# Surrogate-model predictions (not calculations)

formula & space group & theory & valence spin splitting [meV] \\
\hline
Si9H7BrO & P21 & ML-r²SCAN + spin-orbit coupling & 0.06 \\
SrRbI3 & Cmcm, #63 & ML-r²SCAN + spin-orbit coupling & 0.00 \\
MgP2 & Pna21, #33 & ML-r²SCAN + spin-orbit coupling & 0.00 \\
Tl3NbO9V2 & P-4m2, #115 & ML-r²SCAN + spin-orbit coupling & 0.12 \\
C12Tl8N2O6S & Pmn21, #31 & ML-r²SCAN + spin-orbit coupling & 0.24 \\
Ga3Cr2SiBSe11 & I41md, #109 & ML-r²SCAN + spin-orbit coupling & 0.18 \\
C6H5NO5Se & P-1, #2 & ML-r²SCAN + spin-orbit coupling & 0.00 \\
SnIn4Te4 & Pa-3, #205 & ML-r²SCAN + spin-orbit coupling & 0.00 \\
YRa3Ba3BN6 & P-1, #2 & ML-r²SCAN + spin-orbit coupling & 0.01 \\
AlAcS3 & Pna21, #33 & ML-r²SCAN + spin-orbit coupling & 1.66 \\
YMgAlS4 & Imma & ML-r²SCAN + spin-orbit coupling & 0.00 \\
TiThMg4O8 & C2/m, #12 & ML-r²SCAN + spin-orbit coupling & 0.00 \\
Ba3P2F4 & C222, #21 & ML-r²SCAN + spin-orbit coupling & 0.13 \\
BiGa2Se4 & I4/m & ML-r²SCAN + spin-orbit coupling & 0.00 \\
C6F14N2O9 & P-1, #2 & ML-r²SCAN + spin-orbit coupling & 0.00 \\
Zr2CaSeO8 & Cmmm, #65 & ML-r²SCAN + spin-orbit coupling & 0.00 \\